Output of a DFT surrogate for possibly hypothetical materials (not simulated directly):

When Fm-3m Ar(100) on F-43m GaAs(110), fit 2 is calculated with ML-r2SCAN+rVV10 with HSE06 band edges, the valence offset (film less substrate) is -5.81 eV.
We ran an ML model of the study of a defect (r2SCAN+rVV10, against HSE06's band edges) on Sr in an interstitial position in Al2BiAs (space group I-42d, #122) (remark: further charges may be stable) and found that its defect's formation energy in mid-gap, under the growth that favours it is 2.94 eV.
We ran ML-r²SCAN on Ag2BiMnS4 (space group Pmn2_1, #31) and found that its formation energy is -0.37 eV per atom.
When CdCu2O3 (space group Cc) is calculated with ML-r²SCAN, the formation energy is -0.85 eV per atom.
We ran ML-r²SCAN on TiIr2Zn (space group P4/mmm, #123) and found that its plasma frequency is 3.10 eV.
We ran ML-HSE on a-Ta0.4Si0.28Al0.24Ti0.08O2.08 (remark: a learned potential made the glass) and found that its estimated gap with tail states is 4.61 eV.
When La6In2N (space group Fm-3m, #225) is calculated with ML-r²SCAN, the estimated band gap is 0.00 eV.
When Sc3V3Cr3Sn17 (space group R-3m, #166) is calculated with ML-r²SCAN, the estimated band gap is 0.00 eV.
We ran ML-r²SCAN on amorphous Ta38Bi33Na29 oxide (remark: a learned potential made the glass) and found that its static dielectric constant is 19.7.
We ran ML-r²SCAN on the (001) surface of SiNbW (space group Imma) and found that its work function is 4.28 eV.
We ran ML-r²SCAN on KYAgBPdF11 (space group C2/m, #12) and found that its mean electron effective mass is 7.0 electron masses.
When Pd(111)/Sn-terminated CaSnO3(010) (orthorhombic perovskite structure) is calculated with ML-r2SCAN+rVV10 with HSE06 band edges, the electron barrier is 1.90 eV.
We ran ML-r2SCAN with HSE06 band edges on an I substitutional on Se in Cu2HgSiSe2S2 (space group Fmm2, #42) (remark: further charges may be stable) and found that its transition level above valence band (0/-1) is 1.32 eV.
When VPdGe (space group P-62m) is calculated with ML-r²SCAN, the formation energy is -0.41 eV per atom.
We ran ML-r²SCAN on the (0001) Ti5Ge2Sb2 surface (space group R-3m, #166) and found that its surface energy is 0.83 J/m².
When the KNbO3/BaSnO3 heterojunction grown on SrHfO3(001) is calculated with an ML model of a dielectric-dependent hybrid + SOC (remark: this method failed a lab check), the electron barrier from the first layer into the second is -0.12 eV.